Estimates for ideal, clean interfaces

* Ag(001) on Nb2C(01−11) (anti-CdI2 structure): ML-predicted r2SCAN+rVV10 (remark: this method has passed no lab check, and failed one on pairs that react) ideal work of separation 2.39 J/m2
* P42/mnm MgF2(100) on Fm-3m Mg2Si(110): ML-predicted r2SCAN+rVV10 ideal work of separation 1.14 J/m2
* ScSi(010) [Cmcm] on ThTe(110) [Pm-3m]: ML-predicted r2SCAN+rVV10 ideal work of separation 1.95 J/m2
* Mo2C(110)–Cu(001) interface: ML-predicted r2SCAN+rVV10 (remark: this method has passed no lab check, and failed one on pairs that react) ideal work of separation 3.4 J/m2